Predictions of a model fitted to DFT for possibly hypothetical materials

Al2 Be1 Ga4 Ti1 in P3m1, no. 156 / ML-r²SCAN / density: 5.16 g/cc